{"formula": "Na₂Cd₄InGaO₈", "sg": "I4̄2m", "xc": "ML-r2SCAN", "electronic dielectric permittivity εel (r2SCAN meta-GGA)": 4.2}
{"formula": "amorphous As₁₀Ge₁₄Se₅₀Te₂₆", "xc": "ML-HSE06", "remark": "a learned potential made the glass", "estimated band gap Eg excluding band-tail states [eV]": 1.9}